# Approximate values from a learned model for real and hypothetical materials (not simulated directly)

- Mo$_{4}$Co$_{2}$CrKP$_{8}$O$_{32}$ (P$\bar{1}$): ML-r2SCAN+U shifted to the HSE06 gap theoretical maximum power conversion efficiency of a 0.5 μm thick solar cell from direct absorption 16.8 %
- Y$_{2}$Te$_{2}$S (Cmcm): ML-r2SCAN shifted to the HSE06 gap theoretical maximum power conversion efficiency of a 0.5 μm thick solar cell from direct absorption 10.6 %
- PaMgSiO$_{5}$ (P1): ML-r2SCAN+U shifted to the HSE06 gap theoretical maximum power conversion efficiency of a 0.5 μm thick solar cell from direct absorption 9.1 %
- tetragonal NaBiPd2F8 (I422, #97): ML-r2SCAN shifted to the HSE06 gap theoretical maximum power conversion efficiency of a 0.5 μm thick solar cell from direct absorption 1.2 %
- Ti$_{2}$RaO$_{5}$ (Pnma): ML-r2SCAN shifted to the HSE06 gap theoretical maximum power conversion efficiency of a 0.5 μm thick solar cell from direct absorption 0.0 %
- C$_{12}$H$_{16}$BeO$_{8}$ (P2$_{1}$/c): ML-r2SCAN+rVV10 shifted to the HSE06 gap theoretical maximum power conversion efficiency of a 0.5 μm thick solar cell from direct absorption 0.0 %
- CaRb$_{6}$Br$_{8}$ (R$\bar{3}$): ML-r2SCAN+rVV10 shifted to the HSE06 gap theoretical maximum power conversion efficiency of a 0.5 μm thick solar cell from direct absorption 0.0 %
- NbLi$_{3}$Se$_{4}$ (Pmn2$_{1}$): ML-r2SCAN shifted to the HSE06 gap+SOC theoretical maximum power conversion efficiency of a 0.5 μm thick solar cell from direct absorption 7.3 %
- Ag2Bi2O2SeS (P4mm): ML-r2SCAN shifted to the HSE06 gap+SOC theoretical maximum power conversion efficiency of a 0.5 μm thick solar cell from direct absorption 22.5 %
- LiNbO2F2 (P21/c): ML-r2SCAN shifted to the HSE06 gap theoretical maximum power conversion efficiency of a 0.5 μm thick solar cell from direct absorption 0.0 %
- AgNi(IO3)3 (P-1): ML-r2SCAN shifted to the HSE06 gap theoretical maximum power conversion efficiency of a 0.5 μm thick solar cell from direct absorption 0.0 %
- BiLiCs$_{2}$Cl$_{6}$ (Fm$\bar{3}$m): ML-r2SCAN+rVV10 shifted to the HSE06 gap theoretical maximum power conversion efficiency of a 0.5 μm thick solar cell from direct absorption 0.0 %
- ZrAgRbSeS$_{2}$ (P2$_{1}$/m): ML-r2SCAN+rVV10 shifted to the HSE06 gap theoretical maximum power conversion efficiency of a 0.5 μm thick solar cell from direct absorption 17.1 %
- Cu$_{2}$Bi$_{5}$Rb$_{3}$S$_{10}$ (Pnnm): ML-r2SCAN+rVV10 shifted to the HSE06 gap theoretical maximum power conversion efficiency of a 0.5 μm thick solar cell from direct absorption 21.2 %
- Ra6Bi2Al12O27 (R3): ML-r2SCAN shifted to the HSE06 gap theoretical maximum power conversion efficiency of a 0.5 μm thick solar cell from direct absorption 0.0 %
- Ba8Ra4Sn9Se10S20 (Cmce): ML-r2SCAN shifted to the HSE06 gap theoretical maximum power conversion efficiency of a 0.5 μm thick solar cell from direct absorption 7.4 %